Calculated results with some random noise added

{"formula": "HfZrO4", "sg": "Pc", "case": "substitutional Sc on the Hf site immediately neighbouring an extra H atom between lattice sites, an ordered alloy", "xc": "approximate HSE06", "transition level above valence band (0/-2) [eV]": 4.28}
{"formula": "wurtzite GaN", "case": "manganese in place of one gallium atom", "xc": "approximate HSE06", "(+1/0) level measured from the valence band maximum [eV]": 0.96}
{"formula": "monoclinic ZrO2", "case": "substitutional titanium on the zirconium sublattice", "xc": "approximate HSE06", "transition level below conduction band (0/-1) [eV]": 1.6}
{"formula": "wurtzite AlN", "case": "B in place of one Al atom next to a V_Al vacancy", "xc": "approximate HSE06", "remark": "B_Al–v_Al(+3) can rearrange into a lower defect; the host may rearrange around B_Al–v_Al(+3); B_Al–v_Al can rearrange into a lower defect", "location of ε(+3/+1) above the valence band edge [eV]": 0.23}
{"formula": "α-quartz SiO2", "sg": "P3221", "case": "C at a site normally held by O in the first coordination shell of Ga substituting for Si", "xc": "approximate HSE06", "remark": "C_O–Ga_Si can rearrange into a lower defect", "association energy for C_O(+1) + Ga_Si(-1) → C_O–Ga_Si(0) [eV]": 2.89}
{"formula": "β-Ga2O3", "case": "substitutional Fe on the Ga site as a nearest neighbour of the C_O substitutional defect", "xc": "approximate HSE06", "transition level above valence band (+1/0) [eV]": 2.03}
{"formula": "diamond", "case": "P-on-C substitution as a nearest neighbour of P at a site normally held by C", "xc": "approximate HSE06", "pair binding energy for a Fermi level at mid-gap [eV]": -2.62}
{"formula": "Al2O3", "sg": "R-3c", "case": "interstitial H diffusion, corundum, charge -1", "xc": "approximate HSE06", "rate-limiting migration barrier (in all three dimensions) [eV]": 1.83}